Estimated by a model fitted to DFT

cubic K2PtCl6(100)/hexagonal LiO(10-12) / ML-predicted r2SCAN+rVV10 / interface separation energy: 0.76 J/m²
cubic ZnSe(100)/orthorhombic LaInO3(100) / ML-predicted r2SCAN+rVV10 / interface separation energy: 0.87 J/m²
hexagonal NbN(10-10)/cubic Xe(110) / ML-predicted r2SCAN+rVV10 (remark: this method failed a lab check: work of separation) / interface separation energy: 0.23 J/m²
Pm-3m FeNi3(110) on Fm-3m NiO(100) / ML-predicted r2SCAN+rVV10 (remark: this method failed a lab check: work of separation) / interface separation energy: 1.16 J/m²